Crystal; Functional; Remark; Predicted electronic gap counting tail states [eV]
amorphous Mg58Si30Ta12 oxide; ML-HSE; a learned potential made the glass; 5.26